Compound & Space group & Case & Theory & Remark & Result \\
\hline
SiAs2 & Pnma & (1 0 0) facet & ML-r2SCAN+rVV10 & - & E_vac − E_VBM 5.33 eV \\
Mo2Ba3O8 & C2 & - & ML-r2SCAN+U and HSE06 & - & ion-clamped dielectric constant 3.80 \\
amorphous Ge–As–Te–S (10 at.% Ge, 33 at.% As, 36 at.% Te and 21 at.% S) & - & - & ML-r2SCAN+rVV10 & a learned potential made the glass & material density 4.62 g/cm³ \\
NpMgSr2O6 & Pm & - & ML-HSE06 & - & predicted Eg 3.98 eV \\
BaTixGe1−xO3 (x = 0.5)/KTaO3 heterojunction on SrHfO3(001) & - & - & an ML model of a dielectric-dependent hybrid with spin–orbit coupling & this method failed a lab check & barrier height for electrons going from BaTi0.5Ge0.5O3 to KTaO3 -0.41 eV \\
NbLuO4 & C2/c & (0 1 0) facet, from the bulk band edges & ML-HSE06 & - & E_vac − E_VBM 8.61 eV \\
monoclinic InGa3N4(010) [wurtzite (11-20)] with a body-centered tetragonal In(101) overlayer & - & - & ML-r2SCAN+rVV10 & this method failed a lab check & work of separation (WoS) 1.32 J/m^2 \\
amorphous Ge29Te33Se38 & - & - & ML-r2SCAN+rVV10 & a learned potential made the glass & material density 4.77 g/cm³ \\
β-AlInxGa1−xO3 (x = 0.5)/β-Al0.75In0.5Ga0.75O3 heterojunction on β-AlGaO3(010) & - & - & an ML model of a dielectric-dependent hybrid with spin–orbit coupling & this method failed a lab check & barrier height for electrons going from β-AlIn0.5Ga0.5O3 to β-Al0.75In0.5Ga0.75O3 -0.07 eV \\
Ta3B4/Si(110), with W segregated at the interface & - & - & ML-r2SCAN & - & interface energy per unit area 1.36 J/m^2 \\
PtOsSi & F-43m & - & ML-r2SCAN & - & predicted Eg 0.00 eV \\
MgSi12C12 & P-6m2 & - & ML-r2SCAN & - & predicted Eg 1.28 eV \\